formula, functional, remark, estimated optical band gap (Tauc) [eV]
"amorphous Si-Nb-O-N (cation ratio Si:Nb = 85:15, N/(N+O) = 0.06)", ML-r2SCAN with HSE06's shift, a learned potential made the glass; this method failed a lab check, 4.47
"amorphous Bi–Sb–Se (10 at.% Bi, 29 at.% Sb and 61 at.% Se)", ML-r2SCAN with HSE06's shift, a learned potential made the glass; this method failed a lab check, 1.34
amorphous SiSrLaOx (Si:Sr:La = 72:19:9), ML-r2SCAN with HSE06's shift, a learned potential made the glass; this method failed a lab check, 6.56
"amorphous Si-Bi-O-N (cation ratio Si:Bi = 67:33, N/(N+O) = 0.5)", ML-r2SCAN with HSE06's shift, a learned potential made the glass; this method failed a lab check, 3.38
amorphous Si35Ge37Se28, ML-r2SCAN with HSE06's shift, a learned potential made the glass; this method failed a lab check, 0.96
amorphous AlSiTiOx (Al:Si:Ti = 53:30:17), ML-r2SCAN with HSE06's shift, a learned potential made the glass; this method failed a lab check, 4.43
"amorphous In–Ge–Se (27 at.% In, 38 at.% Ge and 35 at.% Se)", ML-r2SCAN with HSE06's shift, a learned potential made the glass; this method failed a lab check, 0.40
amorphous AlCaLaOx (Al:Ca:La = 41:38:21), ML-r2SCAN with HSE06's shift, a learned potential made the glass; this method failed a lab check, 5.47
amorphous ScCaAlOx (Sc:Ca:Al = 49:28:23), ML-r2SCAN with HSE06's shift, a learned potential made the glass; this method failed a lab check, 5.50
"amorphous W–Ga–Ge–Se (43 at.% W, 11 at.% Ga, 31 at.% Ge and 15 at.% Se)", ML-r2SCAN with HSE06's shift, a learned potential made the glass; this method failed a lab check, 2.02
"amorphous indium tungsten zirconium oxide (W/(In+W+Zr) = 0.11, Zr/(In+W+Zr) = 0.06)", ML-r2SCAN with HSE06's shift, a learned potential made the glass; this method failed a lab check, 2.96
amorphous SiTiCaOx (Si:Ti:Ca = 58:39:3), ML-r2SCAN with HSE06's shift, a learned potential made the glass; this method failed a lab check, 4.64
"amorphous Si-Ti-Ta-O-N (cation ratio Si:Ti:Ta = 36:33:31, N/(N+O) = 0.49)", ML-r2SCAN with HSE06's shift, a learned potential made the glass; this method failed a lab check, 3.27
amorphous Sb35W24Se41, ML-r2SCAN with HSE06's shift, a learned potential made the glass; this method failed a lab check, 1.24
"amorphous B-Al-O-N (cation ratio B:Al = 82:18, N/(N+O) = 0.48)", ML-r2SCAN with HSE06's shift, a learned potential made the glass; this method failed a lab check, 5.02
amorphous strontium yttrium oxide (Y/(Sr+Y) = 0.14), ML-r2SCAN with HSE06's shift, a learned potential made the glass; this method failed a lab check, 3.84